Sc₂H₈PtC₉S₇ (P-1)
functional: ML-DD-r2SCANH with spin-orbit coupling
estimated bandgap: 2.26 eV